Estimates, from a fitted model

For each compound: ML-estimated energy gap [eV]; ML-estimated melting point [K]; ML-estimated average volume per atom [Å³]
C2/c C6.3K0.7H3S2 = 2.55, 540, 13.87
Pnma Ba0.999Eu0.001ClF = 7.86, 1300, 23.3
HfMg2Se4 (hafnium magnesium selenide) = 2.00, 1600, 24.2
TeH6AuC2Cl3 = 2.48, 390, 15.89
Bi0.5Lu1.5O3 = 3.23, 2100, 14.25
In0.75Al0.25As (indium aluminum arsenide) = 0.95, 1300, 26.4
Ba7P2H8O16 = 5.60, 1300, 14.08
Tl2Se3 (thallium selenide) = 1.08, 650, 28.1
Sr2ZnCu2S1.6Se0.4O2 = 2.49, 1500, 16.06
Co3.8Ni0.2Ta2O9 (cobalt nickel tantalum oxide) = 2.85, 1900, 10.85
BKO12V4 = 2.25, 1000, 13.63
Li3PS3Se = 3.19, 960, 20.0
K0.4Cs0.6AsSe2 = 1.81, 730, 32.7
PbSb2Se8Sr3 = 0.99, 1100, 28.6
InSb0.11As0.89 = 0.29, 1100, 28.6
C2/m Mn0.72Co0.28PS3 = 2.39, 1100, 20.5
Fe2LaO4SrTe = 1.09, 1700, 15.94
CsZnBiTe3 (cesium zinc bismuth telluride) = 0.81, 960, 37.0
CdInKTe3 (cadmium indium potassium telluride) = 1.70, 940, 35.0
Ca2Co0.92Ni0.08Sn2O7 = 2.87, 1900, 12.58
Sn2SbSe2Cl0.8Br2.2 = 1.76, 650, 30.0
Lu2NiSe4 (lutetium nickel selenide) (C2/m) = 0.83, 1600, 22.7
NaLiZnO2 (sodium lithium zinc oxide) = 3.88, 1300, 11.21
HgPr2Se4 = 1.43, 1500, 27.6
IrO4F3 = 1.79, 370, 14.38
O2P = 6.58, 610, 13.53
CsBi3O5 (cesium bismuth oxide) = 2.69, 1100, 20.1
ZnBe2Te5Cd2 = 2.43, 1200, 27.3
Cu2H10O14SiV2 = 2.82, 790, 9.33
Na2Er2Ti3O10 = 3.43, 1900, 11.67
Ba0.05SiAs2Pb0.95Se6 = 1.50, 820, 26.0
Cu1.85Ni0.15O (copper nickel oxide) = 2.41, 1500, 12.57